Estimates, from a fitted model

Columns: ML-estimated volume per atom [Å³]; ML-estimated thermal conductivity k [W/mK]; ML-estimated Debye temperature θ_D [K]; ML-estimated shear modulus [gigapascals]; ML-estimated bulk modulus B [gigapascals]
PbTa₂C, 16.1 24.6 244 68 170
Mg₂AsO₄OH, 10.6 4.56 546 53 80
MnEr₂BaO₅, 14.1 1.87 356 67 130
BaSi₁.₉₂Sn₀.₀₈Ni₂, 19.8 16.9 306 39.3 61
Ag₈H₅BrN₃OF₂, 13.9 0.63 181 12.5 47
Ce₀.₇Ca₀.₃, 39 7.0 146 11.2 18
Hf4BiC2S, 16.5 21.9 348 96 170
CrZrNaF₇, 13.7 1.74 356 24.4 50
Sr2Mg2O2TeSe, 22 2.29 285 28.3 59
OsDy₃O₇, 12.8 2.24 411 82 160
Rh₂O₂F₃, 11.2 4.48 342 41.8 100
Si6HBr2N3O6 (C2), 15.4 4.65 411 29.9 41
Bi₉In₆Na₁₁, 30 9.4 140 10.8 25
Fe₄TlDy₇Ge₁₂, 19.1 1.94 283 49.9 100
Ni₉AlN₃, 10.1 14.7 391 69 200
CsNaMoH6O6, 11.8 1.03 284 12.9 27
B3H9C2I2O4, 13.2 1.93 233 7.8 13
EuGe₂Os₂ (I4/mmm), 18.5 10.0 243 61 110
SH₆C₂Se₂NO, 12.7 1.20 225 6.8 12
K₃FeH₂Mo₄O₁₆, 15.0 1.55 288 16.6 36
Nd₄PS₃Cl₃, 24 1.20 258 29.2 57
Mo₃As, 15.3 13.7 398 103 240
YZrPd3, 18.1 17.5 240 42.5 120
BiGaSrB₂O₇, 12.0 1.72 387 43.0 90